Machine-learning estimates

## MnCr4InC2S12 (Amm2, No. 38)
ML-DFT-r2SCAN results
reflectance (650 nm): 30 %

## Ca2Pt4BGe3 (P-4m2, No. 115)
ML-DFT-r2SCAN results
reflectance (650 nm): 60 %

## MgSi6 (P4/mmm)
ML-DFT-r2SCAN results
reflectance (650 nm): 38 %

## WPdCu (P4/nmm, No. 129)
ML-DFT-r2SCAN results
reflectance (650 nm): 63 %

## MnAlAg2Rh2 (I4mm, No. 107)
ML-DFT-r2SCAN results
reflectance (650 nm): 59 %

## HfVFeCo (F-43m, No. 216)
ML-DFT-r2SCAN results
reflectance (650 nm): 53 %

## Ca6ScBi5 (Cmmm, No. 65)
ML-r2SCAN+rVV10 results
reflectance (650 nm): 42 %

## Na20Ce9Ge3O32 (P3m1, No. 156)
ML-r2SCAN+U results
reflectance (650 nm): 10 %

## Rh4Zn2In5 (P2/m, No. 10)
ML-DFT-r2SCAN results
reflectance (650 nm): 51 %

## SrCu6Pd (P4/nmm, No. 129)
ML-DFT-r2SCAN results
reflectance (650 nm): 66 %

## Ca2Mg3Pd2Ir (Pmc2_1, No. 26)
ML-DFT-r2SCAN results
reflectance (650 nm): 64 %

## Sr7In6Co2Pt2 (Immm, No. 71)
ML-DFT-r2SCAN results
reflectance (650 nm): 55 %

## Rh5GaAl4 (P4/mmm, No. 123)
ML-DFT-r2SCAN results
reflectance (650 nm): 47 %

## Ni6MoPt (Cmc2_1, No. 36)
ML-DFT-r2SCAN results
reflectance (650 nm): 69 %

## Zr6Ge2N (P4_2/mnm, No. 136)
ML-DFT-r2SCAN results
reflectance (650 nm): 50 %

## La5FZn4 (P4/mmm, No. 123)
ML-DFT-r2SCAN results
reflectance (650 nm): 61 %

## Mg5RuZn6 (Cmmm)
ML-DFT-r2SCAN results
reflectance (650 nm): 66 %

## ZrSe (P4/nmm, No. 129)
ML-r2SCAN+rVV10 results
reflectance (650 nm): 52 %

## Er2Ga4NiPt (Pmm2, No. 25)
ML-DFT-r2SCAN results
reflectance (650 nm): 55 %

## Al3Pd2C9 (R-3m)
ML-DFT-r2SCAN results
reflectance (650 nm): 38 %

## EuPdIn2 (Cmcm, No. 63)
ML-DFT-r2SCAN results
reflectance (650 nm): 53 %

## ZrHf (R-3m, No. 166)
ML-DFT-r2SCAN results
reflectance (650 nm): 58 %

## Ta2V5Te5Ru4 (P2, No. 3)
ML-DFT-r2SCAN results
reflectance (650 nm): 52 %

## SrZrCu5SiRh (Pmma)
ML-DFT-r2SCAN results
reflectance (650 nm): 57 %